| compound | method | remark | predicted E_g (Tauc) [eV] |
|---|---|---|---|
| amorphous Si56Al24B20 oxide | ML-r2SCAN with HSE06's shift | a learned potential made the glass; this method failed a lab check | 7.1 |